# Predictions of a model fitted to DFT for possibly hypothetical materials (not calculations)

Calculations on trigonal manganese pyroantimonate with ML-r2SCAN+U yield a bulk modulus of 149 GPa.
With ML-r²SCAN, we obtain for Ta6P2H6N (#123) an estimated energy gap of 0.00 eV.
Calculations on PuSc2Se (#194) with ML-r²SCAN yield an intrinsic resistivity at 300 K of 123 micro-ohm cm.
With ML-r2SCAN with HSE06's shift, we obtain for amorphous lead-selenium-sulfur (20 at.% Pb, 42 at.% Se and 38 at.% S) (remark: a learned potential made the glass; this method failed a lab check) an estimated Tauc bandgap Eg of 1.24 eV.